# Surrogate-model predictions for possibly hypothetical materials

amorphous B0.5Si0.5O0.39N0.91 on 4H-SiC / ML-r²SCAN with hybrid band edges (remark: a learned potential made the glass; this method failed a lab check) / electron tunneling barrier 2.5 eV
amorphous Er0.7Sc0.3O1.5 gate dielectric on 4H-SiC / ML-r²SCAN with hybrid band edges (remark: a learned potential made the glass; this method failed a lab check; 4f levels left out) / electron tunneling barrier 0.1 eV
amorphous In0.9Ti0.1O1.55 on SiGe / ML-r²SCAN with hybrid band edges (remark: a learned potential made the glass; this method failed a lab check) / electron tunneling barrier -1.0 eV
amorphous Hf0.9Al0.1O1.67N0.19 on GaN / ML-r²SCAN with hybrid band edges (remark: a learned potential made the glass; this method failed a lab check) / electron tunneling barrier 1.7 eV
amorphous Sm0.5Sc0.5O0.91N0.39 gate dielectric on 4H-SiC / ML-r²SCAN with hybrid band edges (remark: a learned potential made the glass; this method failed a lab check; 4f levels left out) / electron tunneling barrier -0.1 eV
amorphous Sr0.7Ta0.3S1.45 gate dielectric on gallium nitride / ML-r²SCAN with hybrid band edges (remark: a learned potential made the glass; this method failed a lab check) / electron tunneling barrier 1.3 eV
amorphous Ti0.6Ta0.4O2.2 gate dielectric on Ga2AsSb / ML-r²SCAN with hybrid band edges (remark: a learned potential made the glass; this method failed a lab check) / electron tunneling barrier 1.2 eV
amorphous Y0.7Al0.3O1.09N0.27 gate dielectric on gallium nitride / ML-r²SCAN with hybrid band edges (remark: a learned potential made the glass; this method failed a lab check) / electron tunneling barrier 1.4 eV
amorphous HfxGe1−xO2 (x = 0.6) gate dielectric on gallium nitride / ML-r²SCAN with hybrid band edges (remark: a learned potential made the glass; this method failed a lab check) / electron tunneling barrier 1.7 eV
amorphous Al0.7Ta0.3O1.8 gate dielectric on 4H-SiC / ML-r²SCAN with hybrid band edges (remark: a learned potential made the glass; this method failed a lab check) / electron tunneling barrier 0.8 eV
amorphous BexCa1−xO (x = 0.8) gate dielectric on 1L molybdenum disulfide / ML-r²SCAN with hybrid band edges (remark: a learned potential made the glass; this method failed a lab check) / electron tunneling barrier 3.8 eV
amorphous Si0.6Al0.4O1.8 gate dielectric on 3C-SiC / ML-r²SCAN with hybrid band edges (remark: a learned potential made the glass; this method failed a lab check) / electron tunneling barrier 3.3 eV
amorphous Nb0.9In0.1O2.4 gate dielectric on gallium nitride / ML-r²SCAN with hybrid band edges (remark: a learned potential made the glass; this method failed a lab check) / electron tunneling barrier 0.7 eV
amorphous Al2Ge2O7 gate dielectric on 4H-SiC / ML-r²SCAN with hybrid band edges (remark: a learned potential made the glass; this method failed a lab check) / electron tunneling barrier 0.3 eV
amorphous In0.8Ga0.2O1.5 gate dielectric on 1L tungsten diselenide / ML-r²SCAN with hybrid band edges (remark: a learned potential made the glass; this method failed a lab check) / electron tunneling barrier -1.5 eV
amorphous Ta0.8Ti0.2O2.06N0.23 gate dielectric on 4H-SiC / ML-r²SCAN with hybrid band edges (remark: a learned potential made the glass; this method failed a lab check) / electron tunneling barrier 0.0 eV